ML-HSE gives the potassium magnesium zirconium selenide K2MgZrSe5 [Cmc2_1] a predicted smallest direct gap of 1.58 eV.

ML-r²SCAN predicts that Co2CaSr2O4Br2 [I4/mmm] has a predicted smallest direct gap of 1.41 eV.

ML-HSE predicts that the potassium barium bismuth hydride K2BaBiH [P4/mmm] has a predicted smallest direct gap of 0.98 eV.

ML-r2SCAN+rVV10 predicts that the manganese titanium selenide Mn3TiSe5 [C2/c] has a predicted smallest direct gap of 0.31 eV.

ML-HSE predicts that ordered CdSe0.75S0.25 [Amm2] has a predicted smallest direct gap of 1.62 eV.

ML-HSE predicts that the cesium francium sodium sulfide CsFrNa2S2 [P2_1/c] has a predicted smallest direct gap of 3.19 eV.

ML-r²SCAN predicts that Cu2SrO3 [Pmmn] has a predicted smallest direct gap of 1.33 eV.

ML-r2SCAN+rVV10 gives the mercury telluride HgTe4 [P3_121] a predicted smallest direct gap of 0.59 eV.

ML-r2SCAN+U predicts that the calcium cobalt bromide Ca6Co7Br26 [Cm] has a predicted smallest direct gap of 2.60 eV.

ML-r²SCAN predicts that Rb5Zr2F13 [C2/c] has a predicted smallest direct gap of 6.96 eV.

ML-GW (G0W0 from r2SCAN) predicts that TiSr2SiO6 [Fm-3m] has a predicted smallest direct gap of 4.54 eV.

ML-r2SCAN+rVV10 gives PaHf3K3S6F8 [P1] a predicted smallest direct gap of 2.06 eV.

ML-GW (G0W0 from r2SCAN) predicts that ThCa2SiO6 [Fm-3m] has a predicted smallest direct gap of 6.39 eV.

ML-r2SCAN+U gives the lithium manganese oxide Li5Mn7O16 [R3] a predicted smallest direct gap of 1.24 eV.

ML-HSE gives NiFeC2O6 [R-3] a predicted smallest direct gap of 3.74 eV.

ML-r2SCAN+rVV10 predicts that the magnesium manganese sulfide MgMn4S5 [P3m1] has a predicted smallest direct gap of 2.07 eV.

ML-HSE predicts that RuSn2AgCdLiS6 [I-4] has a predicted smallest direct gap of 1.38 eV.

ML-r2SCAN+rVV10 gives C4H7O3N [C2/c] a predicted smallest direct gap of 5.13 eV.

ML-HSE predicts that double perovskite IrNiSr2O6 [P2_1/c] has a predicted smallest direct gap of 1.87 eV.

ML-r2SCAN+U gives the magnesium manganese titanium oxide Mg2MnTiO5 [Ima2] a predicted smallest direct gap of 1.61 eV.

ML-HSE gives GaGe3Sb [Cc] a predicted smallest direct gap of 0.65 eV.

ML-r²SCAN predicts that Al2Ta2RaBaO10 [Cc] has a predicted smallest direct gap of 4.10 eV.

ML-r2SCAN+rVV10 gives CuRe2N4H12S8 [P-1] a predicted smallest direct gap of 1.11 eV.

ML-r2SCAN+rVV10 predicts that the barium hafnium telluride BaHfTe3 [Pnma] has a predicted smallest direct gap of 0.23 eV.

ML-HSE gives AlGe2P [Pmm2] a predicted smallest direct gap of 1.12 eV.

ML-HSE gives SrCaY2Mg2F14 [Pm] a predicted smallest direct gap of 9.24 eV.

ML-HSE predicts that HfMoO5 [Pbcn] has a predicted smallest direct gap of 4.05 eV.

ML-HSE gives Sr2AgNbO6 [Pbca] a predicted smallest direct gap of 2.18 eV.

ML-HSE predicts that LiRuSe2O8 [C2/m] has a predicted smallest direct gap of 2.38 eV.

ML-r2SCAN+rVV10 predicts that the lithium mercury lanthanum selenide LiHgLaSe3 [P4bm] has a predicted smallest direct gap of 1.34 eV.

ML-HSE gives lanthanum oxide iodide (LaOI) [R-3m] a predicted smallest direct gap of 4.10 eV.

ML-r²SCAN gives Cd2GeSe4 [I-4] a predicted smallest direct gap of 1.38 eV.